Estimates from a network trained on simulations for known or invented materials (not calculations):

We ran ML-r2SCAN on CdAuBi (space group Pnma) and found that its solar-weighted absorptance of an optically thick sample is 35 %.
We ran ML-r2SCAN on Sr2Zn4Cu2Rh (space group P-3m1) and found that its solar-weighted absorptance of an optically thick sample is 34 %.
When Rh₁₆NiFe₄Zn₃Mn₂S₆ (space group Pbam) is calculated with ML-r2SCAN, the solar-weighted absorptance of an optically thick sample is 43 %.
When NiCoCr₂ (space group Pmmm) is calculated with ML-r2SCAN, the solar-weighted absorptance of an optically thick sample is 39 %.
We ran ML-r2SCAN on Sc3Ga2Ge4 (space group C2/m) and found that its solar-weighted absorptance of an optically thick sample is 41 %.
When Co₄V₂Ta₂Si₇ (space group I4/mmm) is calculated with ML-r2SCAN, the solar-weighted absorptance of an optically thick sample is 46 %.
When PdRh₂ZrB (space group P4/mmm) is calculated with ML-r2SCAN, the solar-weighted absorptance of an optically thick sample is 49 %.
We ran ML-r2SCAN on Pd₁₀Sn₄ScY (space group I4/mmm) and found that its solar-weighted absorptance of an optically thick sample is 41 %.
We ran ML-r2SCAN on Pt₄EuGe₁₂ (space group Cmmm) and found that its solar-weighted absorptance of an optically thick sample is 41 %.
We ran ML-r2SCAN on In₂ZrY₂ (space group C2/m) and found that its solar-weighted absorptance of an optically thick sample is 46 %.
We ran ML-r2SCAN on PbEuTeO₆ (space group P312) and found that its solar-weighted absorptance of an optically thick sample is 85 %.
We ran ML-r2SCAN on Ni₇In₁₄Sc₃La₉ (space group Amm2) and found that its solar-weighted absorptance of an optically thick sample is 42 %.
When CuCrHfSc (space group F4̄3m) is calculated with ML-r2SCAN, the solar-weighted absorptance of an optically thick sample is 45 %.
When Cu₆NiPdBa₂ (space group R3̄m) is calculated with ML-r2SCAN, the solar-weighted absorptance of an optically thick sample is 42 %.
We ran ML-r2SCAN on OsNbLa (space group P4/nmm) and found that its solar-weighted absorptance of an optically thick sample is 44 %.
We ran ML-r2SCAN on Ni₃Lu (space group P6₃/m) and found that its solar-weighted absorptance of an optically thick sample is 38 %.